{"compound": "TiCu2Al on Si(110), with segregated Ga", "method": "ML-r2SCAN with HSE06 band edges", "remark": "this method failed a lab check", "barrier height ΦBn [eV]": 0.43}
{"compound": "ScB12/CdTe(001) Schottky contact", "method": "ML-r2SCAN with HSE06 band edges", "remark": "this method failed a lab check", "barrier height ΦBn [eV]": 0.29}
{"compound": "Sc5Si3/6H-SiC(000-1) Schottky contact", "method": "ML-r2SCAN with HSE06 band edges", "remark": "this method failed a lab check", "barrier height ΦBn [eV]": 0.94}
{"compound": "ZrNi/Ga2AsP(001) Schottky contact", "method": "ML-r2SCAN with HSE06 band edges", "remark": "this method failed a lab check", "barrier height ΦBn [eV]": 0.90}
{"compound": "HfGa2/F-terminated diamond(111) Schottky contact", "method": "ML-r2SCAN with HSE06 band edges", "remark": "this method failed a lab check", "barrier height ΦBn [eV]": 0.44}
{"compound": "TiSb2/H-terminated diamond(110) Schottky contact", "method": "ML-r2SCAN with HSE06 band edges", "remark": "this method failed a lab check", "barrier height ΦBn [eV]": 4.91}
{"compound": "IrSn/Ge(111) Schottky contact", "method": "ML-r2SCAN with HSE06 band edges", "remark": "this method failed a lab check", "barrier height ΦBn [eV]": 0.70}
{"compound": "AuCu/InAs(001) Schottky contact", "method": "ML-r2SCAN with HSE06 band edges", "remark": "this method failed a lab check", "barrier height ΦBn [eV]": -0.32}